# Learned estimates of DFT results (not simulated directly)

## melt-quenched amorphous 71SnO2-29Ta2O5 (mol%)
ML-r²SCAN results
remark: a learned potential made the glass
static dielectric constant: 16.0

## melt-quenched amorphous 46.8Y2O3-27ZrO2-11.9Nb2O5-14.3TiO2 (mol%)
ML-r²SCAN results
remark: a learned potential made the glass
static dielectric constant: 21.5

## amorphous C54Si30Hf16 oxide
ML-r²SCAN results
remark: a learned potential made the glass
static dielectric constant: 5.47

## amorphous In52Sn37Ti11 oxide
ML-r²SCAN results
remark: a learned potential made the glass
static dielectric constant: 16.6

## melt-quenched amorphous C61B23N12Te4 (ρ = 2.937 g/cm³)
ML-r²SCAN results
remark: a learned potential made the glass
static dielectric constant: 12.8

## melt-quenched amorphous 60.1SiO2-30.6GeO2-9.3B2O3 (mol%)
ML-r²SCAN results
remark: a learned potential made the glass
static dielectric constant: 4.20

## amorphous La51Ti37Hf12 oxide
ML-r²SCAN results
remark: a learned potential made the glass
static dielectric constant: 23.9

## amorphous W43H57 at 1.802 g/cm³
ML-r²SCAN results
remark: a learned potential made the glass
static dielectric constant: 13.3

## amorphous Si79Mg21 oxynitride with 17% N
ML-r²SCAN results
remark: a learned potential made the glass
static dielectric constant: 5.91

## melt-quenched amorphous 82.9SnO2-7.2Ga2O3-6.6GeO2-3.3Ta2O5 (mol%)
ML-r²SCAN results
remark: a learned potential made the glass
static dielectric constant: 14.3

## melt-quenched amorphous 58.2TiO2-26.2Ta2O5-15.6Nb2O5 (mol%)
ML-r²SCAN results
remark: a learned potential made the glass
static dielectric constant: 24.0

## melt-quenched amorphous Si0.86Hf0.14O0.8N0.8
ML-r²SCAN results
remark: a learned potential made the glass
static dielectric constant: 7.9

## melt-quenched amorphous 85SiO2-11.4BaO-3.6La2O3 (mol%)
ML-r²SCAN results
remark: a learned potential made the glass
static dielectric constant: 6.31

## amorphous La39Hf32Ni29 oxide
ML-r²SCAN results
remark: a learned potential made the glass
static dielectric constant: 20.9

## amorphous Mg67Zr30Ti3 oxide
ML-r²SCAN results
remark: a learned potential made the glass
static dielectric constant: 15.5

## amorphous Si17In18As5S60
ML-r²SCAN results
remark: a learned potential made the glass
static dielectric constant: 10.1

## melt-quenched amorphous 89.5ZnO-10.5Al2O3 (mol%)
ML-r²SCAN results
remark: a learned potential made the glass
static dielectric constant: 11.2

## melt-quenched amorphous Si0.78Y0.22O0.906N0.656
ML-r²SCAN results
remark: a learned potential made the glass
static dielectric constant: 9.2

## melt-quenched amorphous Hf0.77Lu0.23O1.49N0.263
ML-r²SCAN results
remark: a learned potential made the glass
static dielectric constant: 19.9

## melt-quenched amorphous 60ZnO-26GeO2-14SnO2 (mol%)
ML-r²SCAN results
remark: a learned potential made the glass
static dielectric constant: 12.1

## melt-quenched amorphous Si0.74Al0.26O0.239N1.088
ML-r²SCAN results
remark: a learned potential made the glass
static dielectric constant: 8.7

## amorphous Zr52Bi48 oxide
ML-r²SCAN results
remark: a learned potential made the glass
static dielectric constant: 25.5

## melt-quenched amorphous 60La2O3-40HfO2 (mol%)
ML-r²SCAN results
remark: a learned potential made the glass
static dielectric constant: 24.8

## melt-quenched amorphous 78SiO2-14.6B2O3-7.3P2O5 (mol%)
ML-r²SCAN results
remark: a learned potential made the glass
static dielectric constant: 3.80

## melt-quenched amorphous 79.3TiO2-11.5Nb2O5-3.4La2O3-5.7SiO2 (mol%)
ML-r²SCAN results
remark: a learned potential made the glass
static dielectric constant: 27.5

## melt-quenched amorphous Nb26Sb14Se33Te27
ML-r²SCAN results
remark: a learned potential made the glass
static dielectric constant: 23.4

## melt-quenched amorphous 26.7La2O3-21.5Y2O3-32.6ZrO2-19.3SiO2 (mol%)
ML-r²SCAN results
remark: a learned potential made the glass
static dielectric constant: 20.5

## melt-quenched amorphous 57.7HfO2-17.4Nb2O5-16.8Y2O3-8.1SiO2 (mol%)
ML-r²SCAN results
remark: a learned potential made the glass
static dielectric constant: 19.2

## melt-quenched amorphous Ge18Se39Ta36Ga7
ML-r²SCAN results
remark: a learned potential made the glass
static dielectric constant: 17.7

## melt-quenched amorphous 52Ta2O5-44B2O3-4Ga2O3 (mol%)
ML-r²SCAN results
remark: a learned potential made the glass
static dielectric constant: 11.1

## melt-quenched amorphous La0.42Hf0.41Sc0.17O1.393N0.208
ML-r²SCAN results
remark: a learned potential made the glass
static dielectric constant: 22.9

## melt-quenched amorphous Lu45N34C13H8 (ρ = 2.798 g/cm³)
ML-r²SCAN results
remark: a learned potential made the glass
static dielectric constant: 16.1